compound	symmetry	method	result
Pa2RhSe8Sm	C2/m, monoclinic	ML-r²SCAN	electron effective mass mn* (density of states) 4 m_0
Ag2F2PoSSr2	P4mm, tetragonal	ML-r²SCAN	refractive index n 2.4
K2TeI2Br4	I4/m	ML-r2SCAN+rVV10	cohesive energy with SOC 2.4 eV/atom
H22Mg5Ni5OS	P21, monoclinic	ML-r2SCAN+rVV10	energy separation to the next conduction band 0.1 eV